Surrogate-model predictions

Task: estimate the estimated r2SCAN+rVV10 result for the ThP(100) (Fm-3m)/Hf₃Te₂(001) (I4/mmm) interface.
Answer: work of separation 0.72 J m-2

Q: What does estimated r2SCAN+rVV10 give for I41/a BaMoO4(101) on P-43m Cu3VS4(100)?
A: The work of separation is 0.75 J m-2.

Q: What does estimated r2SCAN+rVV10 give for the Li(111) (Im-3m)/NaNO₃(0001) (R-3c) interface (remark: this method failed a lab check: work of separation)?
A: The work of separation is 2.29 J m-2.

Task: estimate the estimated r2SCAN+rVV10 result for the Cu(111)–MnP-structured PdSi(111) interface (remark: this method has passed no lab check, and failed one on pairs that react).
Answer: work of separation 2.66 J m-2

Q: What does estimated r2SCAN+rVV10 give for the LuIr₂(100) (Fd-3m)/TaRu(110) (P4/mmm) interface?
A: The work of separation is 4.93 J m-2.

Task: estimate the estimated r2SCAN+rVV10 result for Fm-3m PtIn2(111) on P63/mmc Cr2AlC(0001).
Answer: work of separation 2.87 J m-2

Task: estimate the estimated r2SCAN+rVV10 result for the Ca(001)–rock salt-structured NbC(110) interface (remark: this method has passed no lab check, and failed one on pairs that react).
Answer: work of separation 2.83 J m-2

Q: What does estimated r2SCAN+rVV10 give for the Si₃N₄(10-10) (P31c)/CaF₂(110) (Fm-3m) interface?
A: The work of separation is 1.81 J m-2.